Estimated by a model fitted to DFT

{"formula": "P63/mmc Tl(0001) on Pnnm FeAs2(101)", "xc": "ML-estimated r2SCAN+rVV10", "remark": "this method failed a lab check: work of separation", "work of separation per unit area [J/m²]": 1.24}
{"formula": "Fd-3m ZrW2(100) on Pmn21 TaIrTe4(001)", "xc": "ML-estimated r2SCAN+rVV10", "work of separation per unit area [J/m²]": 1.79}
{"formula": "P63/mmc Be(0001) on Pnma PdGe(011)", "xc": "ML-estimated r2SCAN+rVV10", "work of separation per unit area [J/m²]": 1.94}
{"formula": "CoPt(101) on Zr₂Ni(211)", "xc": "ML-estimated r2SCAN+rVV10", "work of separation per unit area [J/m²]": 4.51}